Estimates for ideal, clean interfaces

P213 PtAl(111) on Pnma PtSi(100)
functional: ML-r2SCAN+rVV10
work of separation: 3.6 J/m²

cubic Xe (110) covered by chalcopyrite CuAlTe2 (103)
functional: ML-r2SCAN+rVV10
work of separation: 0.2 J/m²

Rh(111) on B-ended AlB2(0001) (aluminium diboride structure)
functional: ML-r2SCAN+rVV10
remark: this method has passed no lab check, and failed one on pairs that react
work of separation: 4.3 J/m²

P42/mnm SnO2(110) on C2/m Sc2Si2O7(110)
functional: ML-r2SCAN+rVV10
work of separation: 0.9 J/m²

monoclinic TaSe3 (10-1) covered by cubic PtAl (111)
functional: ML-r2SCAN+rVV10
work of separation: 1 J/m²

D03 Fe3Si (110) covered by fcc Pt (110)
functional: ML-r2SCAN+rVV10
work of separation: 5 J/m²

rhombohedral MgB9N (0001) covered by trigonal MgO2H2 (0001)
functional: ML-r2SCAN+rVV10
work of separation: 0.6 J/m²

cubic NaF (100) covered by orthorhombic CuTe (001)
functional: ML-r2SCAN+rVV10
remark: this method failed a lab check: work of separation
work of separation: 0.2 J/m²

tetragonal Sn (110) covered by cubic AcH2 (111)
functional: ML-r2SCAN+rVV10
work of separation: 1.3 J/m²

cubic ScAs (100) covered by cubic Ti2C (100)
functional: ML-r2SCAN+rVV10
work of separation: 1.8 J/m²

P63/mmc Mo2GaC(0001) on Pm-3m LuPd(110)
functional: ML-r2SCAN+rVV10
work of separation: 3.6 J/m²

cubic TiRu (100) covered by cubic TaIr3 (100)
functional: ML-r2SCAN+rVV10
work of separation: 6 J/m²